Compound; Space group; System; Functional; Remark; Result
SrHgF4; #15; -; ML-DFT-r2SCAN; -; me* 0.62 m0
La2O3; Pnma; -; ML-DFT-r2SCAN; -; compression modulus 113 GPa
MgCr6Ge6; #144; -; ML-DFT-r2SCAN; -; compression modulus 83 GPa
a-GaTaON (38.7 at.% Ga, 3.4 at.% Ta, 41.2 at.% O and 16.8 at.% N); -; -; ML-DFT-HSE06; a learned potential made the glass; predicted band gap including tail states 3.30 eV
Sc2O3; #70; Sc vacancy hopping, ion charge: 3, path: the easiest; ML-HSE06 on a learned potential's paths; -; diffusion energy barrier 1.87 eV
Y3Cu/ZrO2; -; -; ML-DFT-r2SCAN; a learned potential made the glass; work of separation W_sep without relaxation 4.54 J m-2
HfTi2B6; P6/mmm; -; ML-DFT-r2SCAN; -; intrinsic resistivity at 300 K 6.7 μΩ·cm
Ga8BiAs7; #216; H interstitial; an ML model of the study of a defect (r²SCAN, against HSE06's band edges); further charges may be stable; defect formation energy E_f (EF at midgap, most favorable chemical potentials) 1.89 eV
Rb3NpPu3S8(0001) surface; #166; from the bulk band edges; ML-DFT-HSE06; -; ionization potential (IP) 2.22 eV
CsNaPtSb2; #63; -; ML-r²SCAN+rVV10; -; me* 0.45 m0
HfRuPtGa; #186; -; ML-DFT-r2SCAN; -; plasma frequency ωp 3.99 eV
BaCuNiSeO6; #71; -; ML-r²SCAN+U and HSE06; -; static dielectric constant ε0 11.6